Estimates, from a fitted model

# ML-estimated band gap E_g [eV]; ML-estimated formation enthalpy [eV/atom]; ML-estimated static dielectric constant
Al0.79Ga0.21N: 5.29 -1.46 9.2
CsSn0.86Ge0.14Br3: 1.84 -1.35 26.7
Ag4 Br6 Cd1: 2.67 -0.64 9.4
Sc1 Se3 Sm1: 1.18 -2.03 21.4
N1 Sb1 Se1: 1.30 0.10 23.2
Bi2 O19 Pr2 S1 Sb4: 3.29 -2.02 19.0
Ba1 Nd2 Se4: 2.16 -2.24 16.0
Ba1 Hg9 Rb6 Se13: 1.80 -0.79 14.2
Ga5 N1 O10: 4.26 -1.83 11.7
Se0.6Te0.4O2: 3.77 -0.94 18.1
Eu0.8Pr0.2MnO3: 1.34 -2.83 20.8
Na0.15Li3.85SO5: 7.41 -2.25 6.3
Ba0.97Eu0.03Ga2SnSe6: 2.10 -1.01 13.2
Bi1 Co1 O1 Te1: 0.43 -0.63 37.2
Ag2 S4 Sn1 Tl2: 1.89 -0.35 21.5
O4 Rb1 Sr1 V1: 3.79 -2.79 9.7
Y1.8La0.2Te3Se12: 1.07 -0.62 24.1
CsCdBr2.8Cl0.2: 4.05 -1.57 9.7
Nd1 Pr1 Se3: 1.58 -2.16 20.9
Zr0.84Ti0.16S2: 1.37 -1.71 49.9
Zr0.3Pb0.7O2: 2.25 -1.79 21.7
Al1 In3 S6: 2.50 -0.92 13.3
Mo0.84Ta0.16Se2: 1.13 -0.77 14.5
Ga2Se0.23S2.77: 2.95 -0.99 9.2